Compound  Space group  System  Functional  Remark  Result
Sr$_{4}$Hf$_{3}$O$_{10}$  I4/mmm, No. 139  Sr on the Hf site, Δμ at the growth limit of lowest defect ΔH$_{f}$  ML-r2SCAN with HSE06 band edges  further charges may be stable  defect formation energy E^f for a mid-gap Fermi level 1.59 eV
K4Ac2Mg3Re2N10  R-3m  -  ML-r2SCAN  -  directionally averaged lattice thermal conductivity κ$_{l}$ at 300 K for a monoisotopic composition (Peierls–Boltzmann equation, r2SCAN) 2.47 W/m·K
amorphous SiO$_{2}$/HfO$_{2}$ interface with 3.6×10¹⁴ cations per cm² (50% Ag, 50% V) added as an oxide layer  -  -  ML-r2SCAN  a learned potential made the glass; this method failed a lab check; the HfO2 is largely crystalline  V$_{t}$ shift -0.616 V
Ag2Cr2SbS6  C2/m  -  ML-r2SCAN and HSE06  -  ε(0) 10.4
GaCrS$_{3}$  P3c1, No. 158  -  ML-r2SCAN+rVV10  -  estimated E$_{g}$ 1.50 eV
crystalline Nb$_{3}$W gate on a-ZrO$_{2}$, with 4.5 interfacial O atoms per nm²  -  -  ML-r2SCAN  a learned potential made the glass  W$_{sep}$ (unrelaxed) 3.49 J/m^2
Ga$_{32}$BiAs$_{8}$P$_{23}$  P$\bar{4}$2m, No. 111  -  ML-r2SCAN  -  estimated E$_{g}$ 1.21 eV
Rb$_{2}$KZrOF$_{5}$  I4mm, No. 107  -  ML-r2SCAN  -  estimated E$_{g}$ 5.39 eV
Sc$_{3}$CoSi$_{2}$  Pnma, No. 62  -  ML-r2SCAN  -  Drude plasma frequency 1.54 eV
CsScO2  I-42d  (110) surface  ML-r2SCAN+rVV10  -  ionization potential (IP) 3.96 eV
monolayer SnSe2 on Bi(01-12)  -  -  ML-r2SCAN+rVV10 with HSE06 band edges  this method failed a lab check  barrier height Φ$_{Bn}$ 0.12 eV
Ca2Zn3Al  Fmmm  -  ML-r2SCAN  -  incompressibility 46.7 GPa
Na0.5Ag0.5TaO3/Ca0.5Pb0.5Sn0.5Ti0.5O3 on AgSbO3(001)  -  -  an ML model of a dielectric-dependent hybrid + SOC  this method failed a lab check  VBM of Na$_{0.5}$Ag$_{0.5}$TaO$_{3}$ relative to Ca$_{0.5}$Pb$_{0.5}$Sn$_{0.5}$Ti$_{0.5}$O$_{3}$ -0.65 eV
CoAg$_{13}$Rh$_{8}$Pb$_{2}$  Cmcm, No. 63  -  ML-r2SCAN  -  incompressibility 130 GPa
1L ZrSe$_{2}$/Ti$_{2}$CCl$_{2}$  -  -  ML-r2SCAN+rVV10 with HSE06 band edges  this method failed a lab check  barrier height Φ$_{Bn}$ 0.23 eV
LaSc0.75Y0.25O3/Ba0.5Pb0.5Zr0.75Ge0.25O3 on SrSnO3(001)  -  -  an ML model of a dielectric-dependent hybrid + SOC  this method failed a lab check  VBM of LaSc$_{0.75}$Y$_{0.25}$O$_{3}$ relative to Ba$_{0.5}$Pb$_{0.5}$Zr$_{0.75}$Ge$_{0.25}$O$_{3}$ -0.47 eV
TlLiS  Pnma  (100) surface  ML-r2SCAN  -  ionization potential (IP) 4.28 eV
Sr$_{5}$GdMg$_{6}$O$_{11}$N  P$\bar{1}$, No. 2  -  ML-HSE06  -  estimated E$_{g}$ 2.87 eV
Rb3Cu5Se5  Cmcm  -  ML-r2SCAN+rVV10  -  estimated E$_{g}$ 0.00 eV
non-crystalline aluminum silicon oxide (Si/(Al+Si) = 0.03)  -  -  ML-r2SCAN+rVV10  a learned potential made the glass  mass density (ρ) 3.16 g/cc
K2MoAs2O9  P-1  -  ML-r2SCAN  -  ε(0) 9.2
fcc Ag(111) deposited on wurtz-kesterite Ag$_{2}$ZnSiS$_{4}$(010)  -  -  ML-r2SCAN+rVV10  this method failed a lab check  work per unit area to separate the interface into two free surfaces 0.87 J/m^2
NaSr$_{2}$O$_{2}$I  P6$_{2}$22, No. 180  at a temperature of 300 K  ML-r2SCAN  -  κ$_{lat}$ without phonon-isotope scattering 2.26 W/m·K
strontium tetrafluoroborate  P$\bar{3}$m1, No. 164  F self-interstitial  ML-HSE06  further charges may be stable  transition level ε(0/−) measured from the VBM 3.10 eV